Machine-learning estimates for known or invented materials:

According to ML-r²SCAN+U and HSE06, CsSr3V5CO16 (space group P2/c, monoclinic) has a highest infrared-active longitudinal optical mode frequency of 1387 cm⁻¹.
At the ML-r²SCAN+rVV10 and r²SCAN level, MgZn3Cu2As2S6 (space group P-1, triclinic) shows a highest infrared-active longitudinal optical mode frequency of 397 cm⁻¹.
According to ML-PBEsol+U, Li4Mn3O8 (space group R-3, rhombohedral) has a highest infrared-active longitudinal optical mode frequency of 723 cm⁻¹.
At the ML-r²SCAN level, beta-sodium bisulphate shows a highest infrared-active longitudinal optical mode frequency of 3246 cm⁻¹.
According to ML-r²SCAN, BaSc2ZrO6 (space group C2/m, monoclinic) has a highest infrared-active longitudinal optical mode frequency of 719 cm⁻¹.
At the ML-r²SCAN level, Cu2GeO4 (space group Pnma, orthorhombic) shows a highest infrared-active longitudinal optical mode frequency of 842 cm⁻¹.
At the ML-r²SCAN+U and HSE06 level, ZnCdTiO4 (space group Imma, orthorhombic) shows a highest infrared-active longitudinal optical mode frequency of 707 cm⁻¹.
At the ML-r²SCAN and r²SCAN+rVV10 level, Cs4PbCl6 (space group R-3c, rhombohedral) shows a highest infrared-active longitudinal optical mode frequency of 193 cm⁻¹.
According to ML-r²SCAN and r²SCAN+rVV10, Bi2Se2O (space group R3m, rhombohedral) has a highest infrared-active longitudinal optical mode frequency of 430 cm⁻¹.
At the ML-r²SCAN+rVV10 and r²SCAN level, BaLa2Te4 (space group Pnma) shows a highest infrared-active longitudinal optical mode frequency of 170 cm⁻¹.
According to ML-r²SCAN+U and HSE06, BaMn(PO4)2 (space group P-1) has a highest infrared-active longitudinal optical mode frequency of 1183 cm⁻¹.
According to ML-r²SCAN and r²SCAN+rVV10, CdCr2SeS3 (space group Imm2) has a highest infrared-active longitudinal optical mode frequency of 373 cm⁻¹.
At the ML-r²SCAN and HSE06 level, sodium tetrahydroxoborate (NaB(OH)4) (space group P2_12_12_1, orthorhombic) shows a highest infrared-active longitudinal optical mode frequency of 3763 cm⁻¹.
At the ML-r²SCAN+rVV10 and r²SCAN level, ErInSe3 (space group Cmc2_1, orthorhombic) shows a highest infrared-active longitudinal optical mode frequency of 244 cm⁻¹.
According to ML-r²SCAN+U and HSE06, Li2CuO(SO4)2 (space group I4/mmm, tetragonal) has a highest infrared-active longitudinal optical mode frequency of 1340 cm⁻¹.
According to ML-r²SCAN, Rb2ZrSi3O9 (space group C2, monoclinic) has a highest infrared-active longitudinal optical mode frequency of 1150 cm⁻¹.